Machine-learning estimates, not calculations

Fe migration by the interstitial mechanism in HfO2 (space group Pca21) (polar orthorhombic, charge 0) was studied in ML-HSE06, where its hopping barrier for long-range diffusion equals 1.61 eV.
Within ML-predicted r2SCAN, Ge_Zn with a neighbouring V_Zn [-2] in ZnSe (zinc-blende) is found to have a kinetic barrier to long-range diffusion of 1.54 eV.
Substitutional Se on the O sublattice next to the O vacancy in θ-Al2O3 (space group C2/m) was studied in ML-estimated HSE06, where its binding energy (attraction positive) for Se_O(0) + v_O(-1) → Se_O–v_O(-1) equals 0.73 eV.
Within ML-predicted HSE06, Ba substituting for Si with a single B atom replacing Si as its nearest neighbour in zinc-blende SiGe (an ordered alloy) is found to have a binding energy (positive if they attract) (Fermi level at the conduction band's bottom) of 0.01 eV.
A complex of a single Te atom replacing As and N substituting for As at nearest-neighbour separation in In0.5Ga0.5As, with In and Ga in alternate (001) planes (the real alloy is mostly random) was studied in estimated HSE06, where its binding energy evaluated at mid-gap equals 0.1 eV.
Within ML-estimated r2SCAN, the +2 state of Mn interstitial in anatase TiO2 is found to have a diffusion barrier of 0.82 eV.
A complex of F substituting for P and a vacant P site in zinc-blende GaP (space group F-43m) was studied in surrogate HSE06, where its energy gain upon F_P(-2) + v_P(-1) → F_P–v_P(-3) equals 0.75 eV.
A complex of Zn replacing a C atom and a C interstitial in diamond (C) was studied in surrogate HSE06, where its stabilization energy of the pair in Zn_C(0) + C_i(+1) → Zn_C–C_i(+1) equals 5.78 eV.
Al occupying one Ga site adjacent to substitutional P on the O site in beta-Ga2O3 (space group C2/m) was studied in ML-predicted HSE06, where its equilibrium binding energy at the host's own trapped hole's level equals 0.13 eV.
Ar migration by the interstitial mechanism in HfZrO4 (space group Pc) (ordered ferroelectric, charge 0) was studied in surrogate HSE06, where its rate-limiting migration barrier equals 1.48 eV.
Ga in interstitial configuration in the -1 charge state in BeO (wurtzite) was studied in estimated r2SCAN, where its migration enthalpy equals 1.03 eV.
A complex of gallium in place of one zirconium atom and an extra, interstitial beryllium atom in m-ZrO2 was studied in estimated HSE06 (remark: shallow levels aren't counted), where its +2/+1 transition level relative to the CBM (downward) equals 4.96 eV.